Output of a DFT surrogate for known or invented materials (not first-principles results)

ML-r2SCAN run on triclinic CaAs2P (P-1) finished: reflectance (633 nm) = 38.7 %